Estimates, from a fitted model

# ML-estimated thermal conductivity [W/(cm K)]; ML-estimated enthalpy of formation [eV per atom]; ML-estimated isotropic shear modulus [GPa]; ML-estimated mean atomic volume [Å³]
GaSiTe3, 0.011 -0.30 15.7 30
CuBiSBr2 (Cmcm), 0.0072 -0.55 15.4 25
TlIn0.9Ga0.1Te2, 0.0041 -0.40 13.9 32
KNa3PbO4, 0.018 -1.50 20.9 16.5
NbCuAs2, 0.078 -0.41 59 17.1
InSTe3, 0.0063 -0.26 14.2 30
DyMg4B3O10, 0.032 -3.12 67 10.1
Zn2O, 0.08 -0.97 25.4 14.0
TiCr3S8 (Pnma), 0.037 -0.95 38.4 17.6
Tl4Si5S12, 0.011 -0.76 10.5 25
KHoSe2O6, 0.016 -2.00 18.8 16.4
Yb9Cd4Bi9, 0.011 -0.73 22.3 30
TlVSe2, 0.009 -0.68 21.8 23
Mg0.05Zn0.95In2Te4 (I-4), 0.017 -0.47 16.5 33
K2Cr2SO7, 0.024 -2.16 29.8 14.4
Bi3Ca3La, 0.013 -1.07 24.5 33